{"compound": "monoclinic K₂PaNpSe₄", "space_group": "P2/m", "method": "ML-r²SCAN+rVV10", "remark": "without LO-TO splitting", "ω_max(Γ) [cm⁻¹]": 190}
{"compound": "glassy SiNH (atomic ratio Si:N:H = 63:22:15, mass density 1.839 g cm⁻³)", "method": "ML-r²SCAN+rVV10", "remark": "a learned potential made the glass", "Young's modulus E [GPa]": 70}
{"compound": "Sn4ZrSb5", "space_group": "I4/mmm", "method": "ML-r²SCAN+rVV10", "estimated energy band gap [eV]": 0.00}
{"compound": "interface between Zr₅Si₃ and AlGaAs₂(110)", "method": "ML-r²SCAN with HSE06 band edges", "remark": "this method failed a lab check", "E_c − E_F at the interface [eV]": 0.72}
{"compound": "NaV6S8", "space_group": "P2", "method": "ML-r²SCAN+rVV10", "estimated energy band gap [eV]": 0.14}
{"compound": "amorphous Si67Y33 oxide", "method": "an ML model of a learned potential", "density ρ [g cm⁻³]": 3.21}
{"compound": "Ca15Zr16SnO48", "space_group": "I4mm", "method": "ML-DFT (r2SCAN)", "E_form [eV per atom]": -3.49}
{"compound": "interface between ScSb and c-BN(110)", "method": "ML-r²SCAN with HSE06 band edges", "remark": "this method failed a lab check", "E_c − E_F at the interface [eV]": 2.76}